Estimates for ideal, clean interfaces

Compound	Method	Remark	Work of separation [J/m²]
Ir (100) (Fm-3m)/PrPt2 (110) (Fd-3m) junction	surrogate r2SCAN+rVV10	-	4.44
Pm-3m AuZn(111) on P6/mmm VB2(10-11)	surrogate r2SCAN+rVV10	-	2.17
VH2 (110) (Fm-3m)/Zr3O (10-11) (R-3c) junction	surrogate r2SCAN+rVV10	-	2.73
LaCuO3 (11-20) (R-3c)/Sr3V2O8 (01-12) (R-3m) junction	surrogate r2SCAN+rVV10	this method failed a lab check: work of separation	1.32